Surrogate-model predictions

1. Cd(0001)/HfSiO4(100) interface: ML-predicted r²SCAN+rVV10 (remark: this method failed a lab check: a work of adhesion's change between two substrates) work of separation 0.49 J/m²
2. KLaO2(10-14) with a Ba3As2O8(01-12) overlayer: ML-predicted r²SCAN+rVV10 work of separation 0.75 J/m²
3. C2/m TaSb2(10-1) on Ibam SiS2(100): ML-predicted r²SCAN+rVV10 (remark: this method failed a lab check: work of separation) work of separation 0.17 J/m²
4. PbSe(111) with a BaHBr(001) overlayer: ML-predicted r²SCAN+rVV10 work of separation 0.2 J/m²
5. AlTi4N3(0001) with a Pt2Si3(0001) overlayer: ML-predicted r²SCAN+rVV10 work of separation 4.5 J/m²
6. CuAlSe2(110) with a MgAu(111) overlayer: ML-predicted r²SCAN+rVV10 (remark: this method failed a lab check: work of separation) work of separation 0.98 J/m²
7. Sc5Ge3(10-11) with a TiGe2(111) overlayer: ML-predicted r²SCAN+rVV10 work of separation 2.45 J/m²
8. F-43m ScAuSn(110) on P-43m Cu3NbS4(110): ML-predicted r²SCAN+rVV10 work of separation 1.41 J/m²